Machine-learning estimates, not calculations

The P_Hf-Y_Hf complex in monoclinic HfO2 was studied in ML-predicted HSE06 (remark: shallow levels aren't counted), where its transition level for +2/+1 relative to the VBM equals 0.23 eV.